Estimates for ideal, clean interfaces

| Formula | Theory | Remark | Work of separation [J/m²] |
|---|---|---|---|
| film of orthorhombic hafnium disilicide (010) on hexagonal cadmium(10-10) | ML-predicted r²SCAN+rVV10 | - | 2.1 |
| film of cubic iridium(111) on hexagonal cobalt(0001) | ML-predicted r²SCAN+rVV10 | - | 4.8 |
| film of cubic lanthanum antimonide (100) on rhombohedral LaCuO3(10-14) | ML-predicted r²SCAN+rVV10 | - | 2.1 |
| film of tetragonal NbPd3(101) on tetragonal pentamolybdenum trisilicide (101) | ML-predicted r²SCAN+rVV10 | - | 4.7 |
| Pm-3n Cr3Si(111) on Fd-3m Bi2Ir2O7(111) | ML-predicted r²SCAN+rVV10 | - | 4.1 |
| Pb(001) on ReB2(11−20) (rhenium diboride structure) | ML-predicted r²SCAN+rVV10 | this method has passed no lab check, and failed one on pairs that react | 2 |
| barium(110) on top of calcium molybdate (001) (scheelite type) | ML-predicted r²SCAN+rVV10 | this method failed a lab check: a work of adhesion's change between two substrates | 1 |
| film of tetragonal niobium arsenide (101) on defect chalcopyrite zinc aluminum telluride (100) | ML-predicted r²SCAN+rVV10 | this method failed a lab check: work of separation | 1.4 |
| Cmc21 BaZnF4(010) on F-43m BN(110) | ML-predicted r²SCAN+rVV10 | - | 0.5 |
| Fm-3m CoSi2(110) on Pnma GeSe(001) | ML-predicted r²SCAN+rVV10 | this method failed a lab check: work of separation | 1.1 |
| film of orthorhombic hafnium pentatelluride (010) on zinc-blende beryllium telluride (111)B | ML-predicted r²SCAN+rVV10 | this method failed a lab check: work of separation | 0.2 |
| film of orthorhombic scandium digermanide (021) on cubic LaPt2(110) | ML-predicted r²SCAN+rVV10 | - | 2.8 |
| film of double perovskite tricalcium tungstate (010) on cubic potassium oxide (110) | ML-predicted r²SCAN+rVV10 | - | 1.3 |
| Pn-3m Ag2O(110) on Fddd RuAl2(111) | ML-predicted r²SCAN+rVV10 | - | 3.8 |
| Fm-3m CoSi2(110) on Pca21 CoAsS(010) | ML-predicted r²SCAN+rVV10 | this method failed a lab check: work of separation | 1.9 |
| Sr(111) on LaInO3(001) (orthorhombic perovskite structure) | ML-predicted r²SCAN+rVV10 | this method failed a lab check: a work of adhesion's change between two substrates | 2.3 |
| film of rock-salt thorium monoselenide (100) on tetragonal Hf2Ge(101) | ML-predicted r²SCAN+rVV10 | - | 1.9 |
| film of hexagonal iron monostannide (20-21) on hexagonal rhenium(10-11) | ML-predicted r²SCAN+rVV10 | - | 3.9 |
| R-3m Pt2Te3(0001) on Pm-3m HoHg(111) | ML-predicted r²SCAN+rVV10 | - | 1.9 |
| film of tetragonal dicobalt boride (101) on hexagonal chromium aluminum carbide (0001) | ML-predicted r²SCAN+rVV10 | - | 5.5 |
| barium(110) on top of dimolybdenum nitride (101) (anti-anatase type) | ML-predicted r²SCAN+rVV10 | this method has passed no lab check, and failed one on pairs that react | 2.4 |
| film of tetragonal barium molybdate (001) on orthorhombic bismuth metasilicate (100) | ML-predicted r²SCAN+rVV10 | - | 0.9 |
| film of Cu3Au-type PaIr3(111) on tantalum nitride (10-11) (P-6m2) | ML-predicted r²SCAN+rVV10 | - | 4.6 |
| film of orthorhombic copper germanide (100) on rhombohedral RbYS2(10-14) | ML-predicted r²SCAN+rVV10 | this method failed a lab check: work of separation | 0.6 |